Approximate values: calculated results with some random noise added.

The approximate r2SCAN+rVV10 functional places the W_sep for orthorhombic CaTi2O4(001)/orthorhombic InS(010) (remark: this method failed a lab check: work of separation) at 2.10 J/m².
Estimated CBO (second layer − the first layer) for the ZnS0.375Te0.625–CdS0.75Se0.25 heterointerface, (001) orientation, at the in-plane lattice constant of InP (approximate HSE06 + spin-orbit coupling): -0.88 eV.
If you need the VBO (film − the substrate) for marcasite-type OsSb2(110)/zinc-blende AlSb(110), approximate r2SCAN+rVV10 with HSE06 band edges gives -0.3 eV.
For substitutional Tl on Ge or Si sites at the Si/Si0.75Ge0.25(001) heterointerface (1.66·10¹⁴ at./cm²) (remark: the alloy is an ordered stand-in), the energy change on moving the impurity from bulk silicon to the interface expected from approximate r2SCAN is about -0.19 eV.
For a system consisting of a vacancy of In next to a vacancy of O in InGaZnO4 (P2/m, an ordered alloy), the approximate PBE0 acceptor ionization energy (0/−) is 1.57 eV.
Approximate r2SCAN+rVV10 predicts the W_sep for Li(110) deposited on CuAl2-type Ta2Si(101) to be about 2.41 J/m².
With approximate r2SCAN+rVV10 with HSE06 band edges, the CBO (top layer − the bottom layer) for LaOBr on MoTeS is about 2.9 eV.
Approximate HSE06 puts the shift of the VBO and CBO (In0.5Al0.5As − In0.5Ga0.5As) for an interfacial Sc impurity occupying the Al, Ga or In site in the In0.5Al0.5As-on-In0.5Ga0.5As(001) heterostructure (1.44·10¹⁴ at./cm²) at 0.03 eV.
Result for the Ge/Si0.25Ge0.75(001) heterojunction with an interfacial Ge or Si atom replaced by Te (1.59·10¹⁴ at./cm²) (remark: the alloy is an ordered stand-in), approximate r2SCAN level, site energy when replacing germanium in the interior of Si0.25Ge0.75, with the main interface site taken as zero: 0.1 eV.
Question: For B on Si's site next to a vacancy of O in HfSiO4 (I41/amd) (remark: B_Si–v_O(-4) has rearranged away from the named sites; some electrons of B_Si–v_O(-4) may be the host's own; B_Si–v_O(-4) may not be converged), what is the metastable transition level ε(3−/4−) measured down from the CBM in approximate HSE06? Answer: 0.2 eV.
In approximate r2SCAN, the energy change on moving the impurity from bulk silicon to the interface associated with substitutional Sn on the Si site at the GaP/Si(001) interface (1.69·10¹⁴ at./cm²) is about -0.04 eV.
In the case of the (Sn_Si–Si_i) defect complex in diamond cubic Si, the metastable donor ionization energy (+/0) from approximate HSE06 is about 0.5 eV.
[approximate r2SCAN] The metastable transition level ε(−/2−) measured from the VBM for the (In_Hf–La_Hf) defect complex in monoclinic HfO2 is 1.2 eV.
Q: What is the approximate r2SCAN energy change on moving the impurity from the main interface site to a substitutional site in the third atomic layer of Ge for Pb in place of Ge at the interface of GaAs on Ge(001) (1.55×10¹⁴ per cm²)? A: about 0.28 eV.
